| crystal | space group | system | method | remark | result |
|---|---|---|---|---|---|
| Co-Fe-Ta-B amorphous alloy (24 at.% Fe, 11 at.% Ta and 10 at.% B, balance Co) | - | - | ML-r2SCAN meta-GGA | a learned potential made the glass | ΔEf 0.0 eV atom⁻¹ |
| amorphous silicon lithium aluminum oxide (Si0.63Li0.22Al0.15O1.595) | - | - | ML-r²SCAN+rVV10 | a learned potential made the glass | elastic modulus (E) 71 GPa |
| C12H32Nb2O9 | C2 | - | ML-r²SCAN+rVV10 | - | hole mass 15 m_0 |
| Ni3PtGe4(001) | Pm | - | ML-RPBE | - | O adsorption energy (RPBE) 0.8 eV |
| LiCaVO4 | Cmcm | - | ML-r2SCAN meta-GGA | - | modulus of rigidity (G) 44 GPa |
| Sr4ZnO5 | Pnma | - | ML-r2SCAN meta-GGA | - | ε_inf 3.7 |
| LuCdOAs | P4bm | - | ML-r2SCAN meta-GGA | - | CBM effective mass 0.22 m_0 |
| Al0.5In0.5As/InSb0.5P0.5 heterojunction on a (001) AlAs0.1875Sb0.8125 substrate | - | - | ML-HSE06+SOC | this method failed a lab check | band offset VBM(In0.5Al0.5As) − VBM(InP0.5Sb0.5) -0.5 eV |
| a-Te-Ga (8 at.% Ga, balance Te) | - | - | ML-r²SCAN+rVV10 | a learned potential made the glass | ΔEf 0.1 eV atom⁻¹ |
| Na2AlTaO5 | R3 | Al on O's site | ML-r²SCAN with HSE06 band edges | further charges may be stable | transition level ε(+1/0) measured from the VBM 4.2 eV |
| a-SiZnBON (18.8 at.% Si, 11.1 at.% Zn, 11.1 at.% B, 46.7 at.% O and 12.4 at.% N) | - | - | ML-r²SCAN+rVV10 | a learned potential made the glass | ΔEf -2.2 eV atom⁻¹ |
| YInSn | P3m1 | Sn and Y on each other's sites, charge: 0 | ML-r2SCAN meta-GGA | - | total energy change on exchanging the positions of two nearby atoms 2.6 eV |
| Ba2PrRuO6 | Fm-3m | - | ML-r²SCAN and HSE06 | - | ε_inf 5.0 |
| K2Mn(SO4)2·6H2O | P21/c | - | ML-r²SCAN+U | - | CBM effective mass 0.5 m_0 |
| Al2Cu5P4 | Cmmm | - | ML-r2SCAN meta-GGA | - | plasma energy ħω_p 3.2 eV |
| SiSe2 | P21/c | N substituting for Se (NSe) | ML-DD-RSH-CAM | further charges may be stable | transition level ε(0/-1) measured from the VBM 1.2 eV |
| In5SiS4 | I4/m | - | ML-r2SCAN meta-GGA | - | electron-phonon resistivity at 300 K 44 μΩ cm |
| a-Hf-La-Ti-O (cation ratio Hf:La:Ti = 77:16:7) | - | - | ML-r²SCAN with HSE06's shift | a learned potential made the glass; this method failed a lab check | estimated Tauc optical gap 4.6 eV |
| Cr8GaMo7N16 | P4/mmm | - | ML-r2SCAN meta-GGA | - | modulus of rigidity (G) 179 GPa |
| SrScZrSn2 | P4/nmm | (110) surface | ML-r2SCAN meta-GGA | - | specific surface energy 1.0 J/m2 |
| Zn2FeTa2O8 | C2/c | diffusion of interstitial Zn, ion charge: 2, path: the easiest | ML-HSE06 on a learned potential's paths | - | diffusion barrier 0.9 eV |
| LiMnCoF6 | P63/mmc | - | ML-r²SCAN+U | - | hole mass 10 m_0 |
| C9H5N3S | P-1 | - | ML-r²SCAN+rVV10 | - | CBM effective mass 5 m_0 |
| Mg2AlAg3Pd2Pt | P2/m | - | ML-r2SCAN meta-GGA | - | plasma energy ħω_p 6.1 eV |